Rough figures, taken from calculations and perturbed at random.

Evaluating the Schottky barrier Φ_n for InGaAs₂(110) with a CaSi overlayer (remark: this method failed a lab check: a barrier's change between two contacts on one III–V crystal; this method failed a lab check: a barrier's change between two nitrides or other such compounds on Si or Ge) with approximate r2SCAN with HSE06 band edges gives about -0.60 eV.
For substitutional La on the Hf site neighboring substitutional Mg on the Hf site in HfO₂ (hafnium oxide) (Pca2₁) (remark: the host may rearrange around La_Hf–Mg_Hf(+1)), the ε(+/0) − E_v at the approximate r2SCAN meta-GGA level of theory is 0.23 eV.
With approximate HSE06 hybrid DFT, the bulk-to-interface segregation energy ΔE_seg (Si₀.₇₅Ge₀.₂₅ bulk reference) for Br as an interstitial at the interface of Si0.75Ge0.25 on Si(110) (1.19×10¹⁴ per cm²) (remark: another sort of site lies lower; the alloy is an ordered stand-in) is about 0.04 eV.
Here the ΔE_c (second layer relative to the first layer) for AgTa0.75Nb0.25O3/KTaO3 on K0.5Na0.5Nb0.5Sb0.5O3(001) (remark: this method failed a lab check: barrier for electrons) is given by approximate dielectric-dependent hybrid+SOC as -0.07 eV.
We consider S_Ge or S_Si at the Ge/Si(001) interface (sheet concentration of 1.69×10¹⁴ atoms/cm²), for which the approximate r2SCAN meta-GGA impurity energy in bulk germanium relative to bulk silicon is about -0.01 eV.
Result for a PtSe₂/TiNBr heterobilayer (remark: this method failed a lab check: barrier for holes), approximate r2SCAN+rVV10 with HSE06 band edges level, ΔE_v (bottom layer relative to the top layer): about -0.87 eV.
Property: ε(0/−) − E_v; system: substitutional Mg on the Si site neighboring a Li interstitial defect in low quartz (SiO₂); approximate HSE06 hybrid DFT value: 1.74 eV.
